orthorhombic Zr$_{3}$SiO(130) surface (Cmcm) was studied in ML-RPBE, where its E$_{ads}$(H) from RPBE equals -1.25 eV.

Within ML-RPBE, tetragonal Ni$_{2}$Au$_{2}$Zn$_{3}$Sn(110) surface (I$\bar{4}$2d) is found to have a RPBE adsorption energy of CO of -0.98 eV.